Estimates, from a fitted model

# ML-estimated polycrystalline shear modulus [GPa]
Zr2Sc8SnC7 91
ZnTiNi2Ge2 69
Mg(GaGe)2 29.2
HoSi2V2 76
Ce0.792Dy0.088Al0.8Au6.32 27.4
AlCo2C 92
Ti0.85Au0.15 (P63/mmc) 55
SrH4SO6 15.2
Nb2Bi 44.5
CoAs4C3 23.9
Rb5Na6(BO2)11 19.2
CaFeSn2S6 22.1
Hg2Cu2N2O 21.5
Er3B2W7 90
SrCo(SiO3)2 58
BaNa2S2 22.6